Al₂O₃ with a largely disordered Hf₃Sr overlayer, with 4.5 O/nm² at the interface was studied in ML-DFT-r2SCAN (remark: a learned potential made the glass; this method failed a lab check), where its effective metal work function equals 3.16 eV.
amorphous Si₀.₆₉Bi₀.₂₁Zr₀.₁O₀.₇₆N₀.₇₆ was studied in ML-DFT-r2SCAN (remark: a learned potential made the glass), where its dielectric constant κ (static) equals 11.5.
Within ML-r2SCAN+D4, the (0001) facet of Bi₄N₂Se₃ (space group P3̄m1, #164) is found to have an IP of 5.97 eV.
Within ML-r2SCAN with hybrid band edges, La₀.₆Mg₀.₄O₁.₃/single-layer WSe₂ (remark: a learned potential made the glass; this method failed a lab check) is found to have a conduction band discontinuity (insulator relative to the semiconductor) of 2.95 eV.
a rock-salt HoAs(100)/orthorhombic BaPbO₃(100) junction was studied in ML-r2SCAN+rVV10 (remark: this method failed a lab check), where its work of separation (WoS) equals 2.49 J/m².
Within ML-DFT-HSE06, amorphous Y₀.₄₁Si₀.₄Al₀.₁₉O₁.₂₂N₀.₃₂ (remark: a learned potential made the glass) is found to have an estimated band gap (tail states included) of 4.52 eV.
Pt₃Sn(111)/wolframite-type InTaO₄(1̄11) was studied in ML-r2SCAN+rVV10 with HSE06 band edges, where its electron Schottky barrier equals 2.49 eV.
Within ML-DFT-r2SCAN, La₈Si₅As (space group I4̄, #82) is found to have a plasma energy ħω_p of 1.42 eV.
the SiGe(110)/YSn₃ interface was studied in ML-r2SCAN with HSE06 band edges (remark: this method failed a lab check), where its electron Schottky barrier equals 0.73 eV.
monolayer BiOCl on Tl(0001) was studied in ML-r2SCAN+rVV10, where its work per unit area to rigidly separate the interface equals 0.33 J/m².
The (112) facet of ScNb₅C₆ (space group Pmmm, #47) was studied in ML-DFT-r2SCAN, where its surface formation energy equals 1.67 J/m².
Within ML-DFT-r2SCAN, FrSb₂F₇ (space group C2/c, #15) is found to have a me* of 1.62 m_0.